Approximate values: calculated results with some random noise added.

In the approximate r²SCAN description of Ge migration by the vacancy mechanism in CoSi2 (Fm-3m, fluorite-type, on Si's site, paired with a vacancy of Si), the top of the highest hop in which the guest moves is about 1.43 eV.
According to approximate HSE06, the top of the highest hop in which the guest moves for vacancy-mediated S diffusion on the O sublattice in polar orthorhombic HfO2 (Pca21, orthorhombic, neutral charge state) (remark: At the highest saddle the closed shell isn't the lowest electronic state) equals about 2.43 eV.
At the approximate HSE06 level, the top of the highest hop in which the guest moves for vacancy-mediated Si diffusion on the Zn sublattice in zinc-blende ZnS (F-43m, cubic, neutral charge state) is about 2.56 eV.
The top of the highest hop in which the guest moves that approximate HSE06 assigns to vacancy-mediated P diffusion on the Si sublattice in 3C-SiC (F-43m, cubic, neutral charge state, unpaired electrons: 1) is about 4.85 eV.
Checked the approximate r²SCAN top of the highest hop in which the guest moves for vacancy-mediated Al diffusion on the W sublattice in W and got about 1.07 eV.
Using approximate HSE06, we find that the top of the highest hop in which the guest moves for vacancy-mediated S diffusion on the O sublattice in θ-Al2O3 (C2/m, monoclinic, 2+ charge state) is 1.5 eV.
The short answer is that the approximate r²SCAN top of the highest hop in which the guest moves for vacancy-mediated Se diffusion on the Te sublattice in ZnTe (2+ charge state) is about 1.5 eV.
